Surrogate-model predictions

| crystal | system | theory | result |
|---|---|---|---|
| hexagonal GaN | aluminum on the gallium site paired with a Co_i interstitial | ML-HSE06 | complex binding energy, Al_Ga(0) + Co_i(+1) → Al_Ga–Co_i(+1) 0 eV |
| polar orthorhombic HfO2 | first-neighbour pair formed by an extra Cu atom between lattice sites and Se substituting for O | ML-estimated HSE06 | neutral-state association energy 0.66 eV |
| Hf0.5Zr0.5O2 in hafnia's polar orthorhombic form, with Hf and Zr in alternate (001) planes | substitutional Ga on the Hf sublattice paired with Na replacing a Hf atom | ML-estimated HSE06 | association energy for Ga_Hf(0) + Na_Hf(0) → Ga_Hf–Na_Hf(0) 1.12 eV |
| m-ZrO2 | Mn_Zr-Cu_i complex | ML-estimated HSE06 | binding energy (positive if they attract) (between neutral defects) 4.01 eV |